formula	symmetry	functional	result
TlLaSiSe4	P21	ML-r2SCAN+rVV10 shifted to the HSE06 gap	coefficient of direct absorption for 589 nm light 0.0 per μm
Ag3SbSe4	Pmn2_1	ML-r²SCAN	largest shear piezoelectric strain coefficient 21.2 pC/N